These calculated values have been blurred a little, so none is exact

Crystal, Symmetry, Case, Theory, Remark, Result
sinoite (Si2N2O), -, O occupying one N site as a nearest neighbour of the O-on-N substitution, approximate HSE06, the host may rearrange around O_N–O_N(0); the host may rearrange around O_N–O_N(-1), 0/-1 thermodynamic level (from VBM) 4.73 eV
cubic Sc2O3, Ia-3, nearest-neighbor pair of a H interstitial and Al in place of one Sc atom, approximate HSE06, Al_Sc–H_i(-1) is lower with its parts further apart, ε(+1/-1) − E_V 3.86 eV
InGaZnO4, P2/m, "nearest-neighbour pair of the Zn_Ga substitutional defect and the In vacancy, an ordered alloy", approximate HSE06, the host may rearrange around Zn_Ga–v_In(-1); Zn_Ga–v_In can rearrange into a lower defect, transition level above valence band (-1/-3) 2.03 eV
zinc-blende BAs, -, H at an interstitial site and As occupying one B site on neighbouring sites, approximate HSE06, -, (+1/0) level measured from the valence band maximum 1.53 eV
monoclinic HfO2, -, substitutional C on the O site and the Nb-on-Hf substitution side by side, approximate HSE06, -, ε(+3/+2) referenced to the valence band edge 2.51 eV
2H-AlN, -, Ge on Al's site next to Y on Al's site, approximate HSE06, the host may rearrange around Ge_Al–Y_Al(-1), thermodynamic +1/-1 level above the valence band 5.35 eV
β-Si3N4, P63/m, complex of Hf in place of one Si atom and substitutional Si on the N sublattice, approximate HSE06, Hf_Si–Si_N(+4) may not be converged; Hf_Si–Si_N(+3) may not be converged, transition level for +4/+3 relative to the VBM 0.25 eV
θ-Al2O3, -, Hf_Al substitution beside fluorine in place of one oxygen atom, approximate HSE06, -, 0/-1 level relative to the VBM 5.49 eV
hexagonal La2O3, -, interstitial H, approximate HSE06, -, +1/-1 ionization level above the VBM 3.11 eV
4H-SiC, -, nearest-neighbour pair of the Cl-on-C substitution and a single Al atom replacing Si, approximate HSE06, -, ε(-1/-2) referenced to the valence band edge 2.81 eV
β-Ga2O3, -, extra H atom between lattice sites with the N-on-O substitution as its nearest neighbour, approximate HSE06, N_O–H_i(+5) may not be converged, E(+5/+3) − E_VBM 0.47 eV
silicon, -, Ge atom occupying a Si site paired with N replacing a Si atom, approximate HSE06, -, position of the 0/-1 level above the VBM 1.04 eV
tetragonal SrTiO3, I4/mcm, complex of an iron atom occupying a titanium site and a V_O vacancy, approximate HSE06, "sensitive to the host's soft mode; the perfect host can distort, which the reference lacks", thermodynamic charge transition level (+4/+3) from the valence band 0.2 eV
wurtzite ZnO, -, complex of a V_O vacancy and a vacant Zn site, approximate HSE06, at or just beyond a band edge in HSE06, transition level above valence band (0/-2) 2.27 eV
Cu2O, Pn-3m, single Mg atom replacing Cu as a nearest neighbour of the Zn-on-Cu substitution, approximate HSE06, the host may rearrange around Mg_Cu–Zn_Cu(+1), transition level for +2/+1 relative to the VBM 0.85 eV
bromellite (BeO), -, nearest-neighbour configuration of a vacancy on the Be sublattice and a single B atom replacing Be, approximate HSE06, -, (0/-1) level measured from the valence band maximum 1.74 eV
c-In2O3, -, N at an O site, approximate HSE06, -, transition level for +3/+2 relative to the VBM 1.49 eV
zinc-blende SiGe, -, "C on the Si sublattice immediately neighbouring the H interstitial, an ordered alloy", approximate HSE06, C_Si–H_i(+1) can rearrange into a lower defect; C_Si–H_i can rearrange into a lower defect, +1/0 level relative to the VBM 0.39 eV
monoclinic ZrO2, P21/c, C atom occupying an O site, approximate HSE06, the host may rearrange around C_O(+4), "+4/+3 level, VBM-referenced 2.54 eV"
diamond, -, single Al atom replacing C with the C_i defect as its nearest neighbour, approximate HSE06, Al_C–C_i(+2) has rearranged away from the named sites, +2/0 charge-state transition energy above the VBM 1.13 eV
cubic BN, -, Be at a site normally held by B with the N monovacancy as its nearest neighbour, approximate HSE06, -, thermodynamic 0/-1 level above the valence band 5.57 eV
wurtzite GaN, -, phosphorus at a nitrogen site beside a Ca_Ga substitution, approximate HSE06, Ca_Ga–P_N can rearrange into a lower defect, location of ε(+1/0) above the valence band edge 0.81 eV
alpha-quartz GeO2, P3121, vacancy left by a missing O atom adjacent to substitutional F on the O site, approximate HSE06, F_O–v_O(+3) may not be converged, transition level above valence band (+3/+1) 1.85 eV
"Hf0.5Zr0.5O2 in hafnia's polar orthorhombic form, with Hf and Zr in alternate (001) planes", -, Mg_Hf-Sr_Hf complex, approximate HSE06, the host may rearrange around Mg_Hf–Sr_Hf(+2); the host may rearrange around Mg_Hf–Sr_Hf(+1), +2/+1 thermodynamic level (from VBM) 0.16 eV
sphalerite ZnSe, -, Zn monovacancy in the first coordination shell of an empty Zn lattice site, approximate HSE06, v_Zn–v_Zn can rearrange into a lower defect, E(-2/-3) − E_VBM 1.55 eV
cubic Y2O3, Ia-3, nearest-neighbour pair of N at a site normally held by O and the H_i defect, approximate HSE06, -, thermodynamic charge transition level (+4/+3) from the valence band 1.52 eV
α-quartz SiO2, P3221, Hf on Si's site next to S on O's site, approximate HSE06, Hf_Si–S_O(+3) may not be converged; the host may rearrange around Hf_Si–S_O(+2), +3/+2 ionization level above the VBM 1.1 eV